Surrogate-model predictions

film of tantalum triselenide (10-1) on manganese phosphorus trisulfide (001) by estimated r2SCAN+rVV10 (remark: this method failed a lab check: work of separation) -> work per unit area to separate the interface into two free surfaces 0.2 J/m^2
film of niobium diselenide (0001) on Nb3Si2(100) by estimated r2SCAN+rVV10 -> work per unit area to separate the interface into two free surfaces 2.11 J/m^2